| formula | space group | functional | remark | result |
|---|---|---|---|---|
| amorphous Hf55La33Zr12 oxynitride with 20% N | - | ML-r2SCAN+rVV10 | a learned potential made the glass | density (d) 7.91 g/cc |
| O$_{2}$H$_{14}$Si$_{2}$N$_{2}$ | P2$_{1}$/c, No. 14 | ML-r2SCAN+rVV10 | - | m$_{e}$* 0.81 m_e |